Output of a DFT surrogate for materials that may not exist (not calculations):

Calculations on Rb(HF)(H2AsO4) (Pna21, #33) with ML-r2SCAN yield a bulk modulus of 19.9 GPa.
With ML-r²SCAN+rVV10 with HSE06 band edges, we obtain for the cubic VN (100)/orthorhombic Ag2SO4 (111) interface, coincidence cell 2 (remark: this method failed a lab check) an electron barrier of 0.84 eV.
With ML-r2SCAN, we obtain for copper containing dissolved hafnium at 700 kelvin a free energy of segregation to grain boundaries of -0.84 eV.
Calculations on La2AgSi3 (Imm2, #44) with ML-r2SCAN yield a bulk modulus of 86 GPa.
With ML-r²SCAN+rVV10 with HSE06 band edges, we obtain for Fm-3m NbN(100) on Pnma Sb2S3(100) (remark: this method failed a lab check) an electron barrier of 0.26 eV.
With ML-r2SCAN, we obtain for cobalt containing dissolved cadmium at 600 kelvin a free energy of segregation to grain boundaries of -0.67 eV.
Calculations on the Pt (111)–monolayer PdSe2 interface with ML-r²SCAN+rVV10 yield a unrelaxed work of separation of 1.78 J/m².
Calculations on Tl2WO6 (Pbcn, #60) with ML-r2SCAN yield a hole mass of 3.4 m_e.
Calculations on the NaCl (110)–Ta (110) interface with ML-r²SCAN+rVV10 with HSE06 band edges yield an electron barrier of 1.73 eV.
Calculations on CaGaBi2 (P4/nmm, #129) with ML-r²SCAN+rVV10 yield a plasma frequency of 5.59 eV.
With ML-r²SCAN+rVV10 with HSE06 band edges, we obtain for the cubic TiIr3 (100)/cubic ZrO2 (111) interface (remark: this method failed a lab check) an electron barrier of 1.54 eV.
With ML-HSEsol, we obtain for MgZn2O3 (Cmc21, #36) an electronic permittivity of 3.32.
With ML-r²SCAN+rVV10, we obtain for the Zr-terminated CaZrO3 (010)–Cu3Au (111) interface (remark: this method failed a lab check) a work of separation of 1.14 J/m².
With ML-r²SCAN+D3, we obtain for melt-quenched amorphous Ga16As9Sb60S15 (remark: a learned potential made the glass) a formation energy of -0.14 eV/atom.
With ML-r²SCAN, from the Fermi surface, we obtain for Ca2YIr4Ge4 (I-42m, #121) a mean plasma frequency of 2.47 eV.
With an ML model of a learned potential, we obtain for melt-quenched amorphous Ge10Se8S82 a density of 2.28 g/cm³.
With ML-r²SCAN+rVV10, we obtain for amorphous B60S30Na10 oxide (remark: a learned potential made the glass) a formation energy of -2.25 eV/atom.
Calculations on C8H6Cl4CuN4 (P21/c, #14) with ML-r²SCAN+rVV10 yield a mean electron effective mass of 14.0 electron masses.
With ML-r²SCAN+rVV10 with HSE06 band edges, we obtain for the hexagonal YGa2 (0001)/γ-Sr2GeSe4 (100) interface (remark: this method failed a lab check) an electron barrier of 0.33 eV.
Calculations on Si (110) with a TiH2 overlayer, with S segregated at the interface with ML-r2SCAN yield an interface energy of 0.63 J/m².
With ML-r2SCAN, we obtain for La2CoSi2Pt (001) (P4mm, #99) a surface energy of 0.56 J/m².
Calculations on the InGaAs (In content 25%)/HgCdS (Hg content 56.25%) interface, coherently strained to (001)-oriented GaSb with ML-HSE06 + spin-orbit coupling (remark: this method failed a lab check) yield a hole barrier from the first layer into the second of 0.86 eV.
With ML-r2SCAN, we obtain for Sr4Ca5MgAg3Rh (R3) a formation energy of -0.18 eV per atom.
With ML-HSE06, we obtain for Tl5S2Cl (001) (I4/mcm, #140) (from the bulk band edges) an ionization potential of 4.26 eV.